Surrogate-model predictions

ML-estimated HSE06 run on polar orthorhombic HfO2, Ru_i carrying total charge 0 finished: kinetic barrier to long-range diffusion = 1.93 eV
estimated r2SCAN run on SiC (P63mc), fluorine hopping via vacancies, 4H, on Si's site, paired with a vacancy of Si, charge -1 finished: long-range migration barrier = 6.05 eV
ML-estimated HSE06 hybrid DFT run on zinc-blende AlAs, interstitial vanadium diffusion, q=+2 finished: migration barrier = 1.71 eV
ML-estimated r2SCAN run on ZrN (Fm-3m), Cd substituting N and migrating via a N vacancy, rock-salt finished: migration barrier = 3.69 eV
ML-r2SCAN run on ZrO2 (P21/c), Al migration by the vacancy mechanism, monoclinic, on Zr's site, paired with a vacancy of Zr, charge -5 finished: energy barrier for diffusion (excluding formation) = 2.23 eV
ML-r2SCAN run on YF3 (Pnma), 0 state of Co in interstitial configuration, orthorhombic finished: migration barrier = 0.8 eV
ML-predicted r2SCAN run on Si3N4 (P63/m), Cr interstitial, q = +3, β-phase finished: rate-limiting migration barrier = 0.51 eV
ML-estimated r2SCAN run on Ag (Fm-3m), He migration by the interstitial mechanism, fcc finished: migration enthalpy = 0.16 eV